These calculated values have been blurred a little, so none is exact

When the Y_Al-Zr_Al pair in α-Al2O3 (R-3c) is calculated with approximate HSE06, the ε(0/-1) referenced to the valence band edge is 6.79 eV.
When W on the Hf sublattice with a single S atom replacing O as its nearest neighbour in baddeleyite-type HfO2 is calculated with approximate HSE06 (remark: S_O–W_Hf(+8) may not be converged; S_O–W_Hf(+6) may not be converged; the host may rearrange around S_O–W_Hf(+6); the host may rearrange around S_O–W_Hf(+8); a level of S_O–W_Hf may be missing), the transition level above valence band (+8/+6) is 0.57 eV.
When N on the O site in C-type Y2O3 is calculated with approximate HSE06, the location of ε(+4/+2) above the valence band edge is 1.63 eV.
When oxygen replacing a carbon atom next to phosphorus replacing a carbon atom in diamond is calculated with approximate HSE06, the +2/+1 thermodynamic level (from VBM) is 0.89 eV.